Values estimated by a neural network for known or invented materials:

When O₁₀Si₃SrY₂ (P2₁/m) is calculated with ML-DFT (r2SCAN), the electron effective mass is 0.52 m_e.

When the Tc(0001)/Ag₂GeO₃(001) interface is calculated with ML-r2SCAN+rVV10 (remark: this method failed a lab check), the work of separation is 2.74 J/m².

We ran ML-r2SCAN+rVV10 on amorphous La30Fe29Mg27Ge14 oxide (remark: a learned potential made the glass) and found that its formation energy is -2.81 eV/atom.

When Ga₂P (P6/mmm) is calculated with ML-DFT (r2SCAN), the shear modulus is 33.1 GPa.

We ran ML-r2SCAN+rVV10 on Br₄Ca₄Ge (C2/m) and found that its shear modulus is 15.0 GPa.

When AsCd₁₆Ga₇Li₈Se₃₂ (110) (Cm) is calculated with ML-DFT (r2SCAN), the surface energy is 0.33 J/m2.

We ran ML-DFT (r2SCAN) on Ba6CaHf(BO3)6 (R-3) and found that its mean linear thermal expansion at 300 K is 11.7 ppm/K.

We ran ML-r2SCAN+rVV10 with HSE06 band edges on P4/nmm BaHCl(001) on Pmn21 Cu3AsS4(110) and found that its valence offset (film less substrate) is -0.95 eV.

We ran ML-DFT (r2SCAN) on In3Si6Te2F4 (Ibam) and found that its plasma frequency is 2.03 eV.

When Al₀.₅₄Y₀.₄₆O₀.₇₅N₀.₅ glass is calculated with ML-DFT (r2SCAN) (remark: a learned potential made the glass), the static dielectric constant is 14.9.

When HfMn2CrSe8 (P1) is calculated with ML-hybrid DFT (HSE06), the predicted band gap is 0.00 eV.

We ran ML-PBEsol + SOC on Pd3Te2 (R32) and found that its resistivity at 300 K is 16.4 μΩ cm.

We ran ML-DFT (r2SCAN) on a Sb₃Sn/amorphous Al₂O₃ stack (remark: a learned potential made the glass; this method failed a lab check) and found that its effective work function is 4.51 eV.

We ran ML-DFT (r2SCAN) on crystalline Hf3W on amorphous Al2O3 with 7 O/nm² between them (remark: a learned potential made the glass) and found that its unrelaxed work of separation is 2.51 J/m².

We ran ML-DFT-PBEsol on CaSr₂Zn₃ (100) (P4/mmm) and found that its work function is 3.26 eV.

We ran ML-DFT (r2SCAN) on AuCa₂Ge₂Pd (Pm3̄m) and found that its predicted band gap is 0.00 eV.